Learned estimates of DFT results for known or invented materials (not first-principles results):

ML-r²SCAN+rVV10 run on HgBi₂S₄ homobilayer (remark: this method failed a lab check) finished: work of adhesion = 0.501 J/m²
ML-r²SCAN+rVV10 run on RhNiTe₄ homobilayer (remark: this method failed a lab check) finished: work of adhesion = 0.743 J/m²
ML-r²SCAN+rVV10 run on CuSeBr homobilayer (remark: this method failed a lab check) finished: work of adhesion = 0.303 J/m²
ML-r²SCAN+rVV10 run on bilayer LuCl3 (remark: this method failed a lab check) finished: work of adhesion = 0.169 J/m²
ML-r²SCAN+rVV10 run on bilayer Pb2As2Se5 (remark: this method failed a lab check) finished: work of adhesion = 0.324 J/m²
ML-r²SCAN+rVV10 run on FeAsS₃ homobilayer (remark: this method failed a lab check) finished: work of adhesion = 0.290 J/m²
ML-r²SCAN+rVV10 run on YPS₄ homobilayer (remark: this method failed a lab check) finished: work of adhesion = 0.217 J/m²
ML-r²SCAN+rVV10 run on Ta₂CTe₂ homobilayer (remark: this method failed a lab check) finished: work of adhesion = 0.379 J/m²